Pnma Ca (001) with a P42/mnm MoO2 (101) overlayer / ML-r2SCAN+rVV10 / shortest interatomic distance across the interface 2.2 Å
Pnma LaInO3(100) on I4/mcm CsN3(100) / ML-r2SCAN+rVV10 / shortest interatomic distance across the interface 2.5 Å
Pmc21 InGaN2(100) [wurtzite (11-20)] on F-43m TbNiSb(110) / ML-r2SCAN+rVV10 / shortest interatomic distance across the interface 2.0 Å
Ia-3 Pr2O3 (110) with a P-6m2 MoP (10-10) overlayer / ML-r2SCAN+rVV10 / shortest interatomic distance across the interface 1.6 Å
F-43m SiGe (110) with a Fm-3m SrCl2 (110) overlayer / ML-r2SCAN+rVV10 / shortest interatomic distance across the interface 2.3 Å
4H SiC (10-10) with a Pm-3m ScAl3 (100) overlayer / ML-r2SCAN+rVV10 / shortest interatomic distance across the interface 2.1 Å
P21/m V2O5 (001) with a P-3m1 CaCd2As2 (0001) overlayer / ML-r2SCAN+rVV10 / shortest interatomic distance across the interface 2.2 Å
Pm-3m HoHg(110) on Pm-3m ZrRh3(110) / ML-r2SCAN+rVV10 / shortest interatomic distance across the interface 2.6 Å
Pnnm FeSe2 (001) with a P4/nmm LaSF (001) overlayer / ML-r2SCAN+rVV10 / shortest interatomic distance across the interface 2.4 Å
P42/mnm SnO2 (110) with a Fm-3m NbN (100) overlayer / ML-r2SCAN+rVV10 / shortest interatomic distance across the interface 2.0 Å
I4/mmm Ca2ZnN2 (001) with a R-3 ZnTiO3 (10-14) overlayer / ML-r2SCAN+rVV10 / shortest interatomic distance across the interface 2.2 Å
I-4 BPO4 (100) with a P63/mmc InGaO3 (10-10) overlayer / ML-r2SCAN+rVV10 / shortest interatomic distance across the interface 1.7 Å
P4/nmm PaAs2 (001) with a Pbcn Rh2O3 (010) overlayer, coincidence cell 2 / ML-r2SCAN+rVV10 / shortest interatomic distance across the interface 2.0 Å
R-3m BaNiF6(11-20) on P-3m1 Ce2N2Se(01-11) / ML-r2SCAN+rVV10 / shortest interatomic distance across the interface 2.2 Å
P63/mmc PdTe (10-10) with a Fm-3m SrO (100) overlayer / ML-r2SCAN+rVV10 / shortest interatomic distance across the interface 2.7 Å
P-3m1 Ho2O2Se (0001) with a Pm-3m SrTiO3 (110) overlayer / ML-r2SCAN+rVV10 / shortest interatomic distance across the interface 2.1 Å
Ima2 Ca2Ga2O5 (110) with a P-421m BaSe3 (001) overlayer / ML-r2SCAN+rVV10 / shortest interatomic distance across the interface 2.3 Å
Pnma Sr2Si(100) on Pm-3m BaSnO3(100), fit 2 / ML-r2SCAN+rVV10 / shortest interatomic distance across the interface 2.4 Å
F-43m ScPdSb (110) with a Pnma Sr2Ge (100) overlayer / ML-r2SCAN+rVV10 / shortest interatomic distance across the interface 2.7 Å
P42/mnm IrO2(100) on Fd-3m Bi2Sn2O7(110) / ML-r2SCAN+rVV10 / shortest interatomic distance across the interface 1.9 Å
P-3m1 SnSe2 (0001) with a P21/c Pb2O3 (100) overlayer / ML-r2SCAN+rVV10 / shortest interatomic distance across the interface 3.1 Å
P-4m2 InGaP2(001) [zincblende (100)] on P-3m1 MgCl2(0001) / ML-r2SCAN+rVV10 / shortest interatomic distance across the interface 3.3 Å
P42/mnm NiF2 (110) with a F-43m BP (110) overlayer / ML-r2SCAN+rVV10 / shortest interatomic distance across the interface 1.5 Å
Fm-3m ZrO2(111) on Pnma SrCaSi(001) / ML-r2SCAN+rVV10 / shortest interatomic distance across the interface 2.3 Å